Estimates, from a fitted model

# ML-estimated band gap [electronvolts]; ML-estimated formation enthalpy [eV/atom]
Ge₃K₂Te₈Zn | 1.10, -0.44
CMnNO | 3.66, -0.84
C₂H₄S₀.₀₁O₀.₉₉N₆ | 3.34, 0.07
CuGa0.31Cr0.69O2 | 2.93, -1.69
Br₉In₂Rb₃ | 3.43, -1.51
In₀.₉Ga₀.₁As (#216) | 0.49, -0.29
InO₂Tl | 2.38, -1.37
InSbS₂.₉₈O₀.₀₂ | 1.67, -0.51
Ba₀.₃Ge₀.₇PrCuS₃ | 2.05, -1.38
MgO₃Tb | 5.02, -3.33
Al₀.₈Ga₀.₂N (#186) | 5.34, -1.47
O₅WZn₂ | 3.61, -1.99
Rb2AgBr2.99H0.01 | 3.82, -1.52
BiCl₆NaRb₂ | 3.19, -1.73
La₂Ga₀.₂₉₇Al₀.₀₃₃SbS₅ | 1.88, -1.67
FeS₀.₉Te₀.₁ | 0.55, -0.51
AlCr3S2NCl5 | 1.90, -1.28
AgGa0.49In0.51Se2 | 1.51, -0.49
AgGa₀.₉₅In₀.₀₅Se₂ | 1.73, -0.52
K₂O₂Zn | 3.73, -1.60
NaSe₄SiY | 2.70, -1.35
Dy4Ge(SO)4 | 2.67, -2.80
AlN₃OSr₄ | 2.11, -1.54
Sr₀.₉₉Ba₀.₀₁F₂ | 10.84, -4.23
BiClErO₄P (#123) | 3.26, -2.54
Ga₂H₇LaZn | 3.07, -0.25
Br₂Cl₄HfRb₂ | 4.41, -2.17
As₂Cu₅O₁₀ | 2.63, -1.11
CsZr₀.₃Te₁.₇O₆ | 2.56, -1.63
Na2Zn5As4 | 1.09, -0.40
Li9TmN4 | 2.49, -0.69
Sr3SeBr2O4 | 4.44, -2.49